ML-r2SCAN+rVV10 predicts that PdCoO$_2$ (01-12) on ZnF$_2$ (110), lattice match 2 has an interfacial dipole of -0.9 eV.
ML-r2SCAN+rVV10 predicts that cubic C (111) on hexagonal Si$_3$N$_4$ (10-10) has an interfacial dipole of 0.2 eV.
ML-r2SCAN+rVV10 gives KBr (100) on MgCl$_2$ (0001) an interfacial dipole of 0.1 eV.
ML-r2SCAN+rVV10 predicts that CdP$_2$ (100) on Ba$_2$BiSbO$_6$ (11-20) has an interfacial dipole of 0.5 eV.
ML-r2SCAN+rVV10 gives Pnnm FeP2(101) on Fd-3m Si(110) an interfacial dipole of -0.1 eV.
ML-r2SCAN+rVV10 gives BaF$_2$ (110) on CaMg$_2$As$_2$ (0001) an interfacial dipole of -2.1 eV.
ML-r2SCAN+rVV10 gives P-3m1 Li2CeP2(10-11) on P21/c Bi2O3(10-1) an interfacial dipole of 0.2 eV.
ML-r2SCAN+rVV10 gives SrZn$_2$P$_2$ (10-11) on Na$_3$As (0001) an interfacial dipole of 1.3 eV.
ML-r2SCAN+rVV10 gives LiCl (100) on cubic InN (100) an interfacial dipole of 0.2 eV.
ML-r2SCAN+rVV10 predicts that Fm-3m SrO(100) on Fd-3m Si(111) has an interfacial dipole of -3.4 eV.
ML-r2SCAN+rVV10 predicts that TaB$_2$ (10-11) on ZnO (10-10) has an interfacial dipole of 0.0 eV.
ML-r2SCAN+rVV10 gives Al$_2$TiO$_5$ (010) on Bi$_2$OS$_2$ (001) an interfacial dipole of 0.6 eV.
ML-r2SCAN+rVV10 predicts that P6/mmm YGa2(0001) on Cmcm BaPdS2(110) has an interfacial dipole of 0.5 eV.
ML-r2SCAN+rVV10 predicts that Na$_2$PtO$_2$ (001) on Sr$_4$As$_2$O (101) has an interfacial dipole of -0.7 eV.
ML-r2SCAN+rVV10 predicts that Au (100) on SrIn$_2$O$_4$ (001) has an interfacial dipole of 0.7 eV.
ML-r2SCAN+rVV10 predicts that NaI (110) on V$_2$O$_5$ (001) has an interfacial dipole of -1.2 eV.
ML-r2SCAN+rVV10 gives PbS (100) on BaZrN$_2$ (001), lattice match 2 an interfacial dipole of 2.0 eV.
ML-r2SCAN+rVV10 gives R3c LiTaO3(11-20) on P3121 GaPO4(10-10), fit 3 an interfacial dipole of -0.9 eV.
ML-r2SCAN+rVV10 predicts that NaCl (100) on BaZrO$_3$ (100), lattice match 2 has an interfacial dipole of 0.7 eV.
ML-r2SCAN+rVV10 predicts that Al (110) on Ba$_3$MgNb$_2$O$_9$ (01-11), lattice match 3 has an interfacial dipole of 1.1 eV.
ML-r2SCAN+rVV10 predicts that MgTe (11-20) on BaGeF$_6$ (11-20) has an interfacial dipole of 1.0 eV.
ML-r2SCAN+rVV10 gives P-6m2 TaN(11-20) on F-43m ZnSe(111)A, fit 2 an interfacial dipole of 0.2 eV.
ML-r2SCAN+rVV10 gives MoN (10-10) on AlPO$_4$ (0001) an interfacial dipole of -1.4 eV.
ML-r2SCAN+rVV10 predicts that Cu$_2$CdSiTe$_4$ (001) on Y$_6$WO$_{12}$ (10-11), lattice match 2 has an interfacial dipole of 0.9 eV.